Crystal & Symmetry & Case & Theory & Remark & Result \\
\hline
(110)-oriented Y$_2$MgGe$_2$ surface & P4/mbm, No. 127 & - & ML-r2SCAN & - & γ$_{surf}$ 1.41 J/m2 \\
single-layer α-In$_2$Se$_3$ (tetrahedral In down) on a Ta$_2$Se electrode & - & - & ML-r2SCAN+rVV10 with HSE06 band edges & this method failed a lab check & electron Schottky barrier 0.13 eV \\
Bi2ZrTiSe7 & P41 & (100) surface & ML-r2SCAN & - & ionization potential 5.52 eV \\
BeHfN$_2$ & P3m1, No. 156 & - & ML-HSE06 & - & predicted electronic band gap 3.28 eV \\
amorphous Sn$_{50}$Si$_{36}$Ge$_{14}$ & - & - & ML-r2SCAN+rVV10 & a learned potential made the glass & formation energy E$_f$ 0.23 eV/atom \\
(0001)-oriented Bi$_2$NiTiO$_6$ surface & R3, No. 146 & from the bulk band edges & ML-r2SCAN+U & - & ionization potential 5.01 eV \\
LaMn$_4$Cu & Fddd, No. 70 & - & ML-r2SCAN & - & plasma frequency 1.98 eV \\
(211)-oriented ZrAgAl$_2$ surface & I4/mmm, No. 139 & - & ML-r2SCAN & - & workfunction 4.02 eV \\
RbScSe$_2$ & P2$_1$2$_1$2$_1$, No. 19 & - & ML-r2SCANh & - & high-frequency relative permittivity 4.95 \\
Li4Ag6Ge5S15 & C2 & Br on S's site & ML-r2SCAN with HSE06 band edges & further charges may be stable & E(+/0) - E$_{VBM}$ 1.52 eV \\
KBr(001)/Ca(111) interface & - & - & ML-r2SCAN+rVV10 & this method failed a lab check & ideal work of separation 0.24 J/m2 \\
LiY4ZnCuPdSe8 & P-1 & Zr on Y's site, in the growth that favours it most & ML-r2SCAN+rVV10 with HSE06 band edges & further charges may be stable & midgap formation energy 0.64 eV \\
β-(Al$_{0.75}$In$_{0.25}$)$_2$O$_3$/β-(Al$_{0.375}$Ga$_{0.625}$)$_2$O$_3$ (substrate: β-Al$_{1.5}$Ga$_{0.5}$O$_3$(001)) & - & - & an ML model of a dielectric-dependent hybrid + SOC & this method failed a lab check & ΔE$_c$ (β-Al$_{0.75}$Ga$_{1.25}$O$_3$ relative to β-Al$_{1.5}$In$_{0.5}$O$_3$) -0.03 eV \\
Cs4MgIn2As4 & Pccm & - & ML-r2SCANh & - & predicted electronic band gap 1.64 eV \\
CdSnO$_3$ & Cmcm, No. 63 & Cd–Sn antisite pair, charge: 0 & ML-r2SCAN & - & ΔE for site exchange of a nearby atom pair 1.84 eV \\
(011)-oriented LaMn$_5$ surface & P-1, No. 2 & - & ML-PBEsol & - & γ$_{surf}$ 1.87 J/m2 \\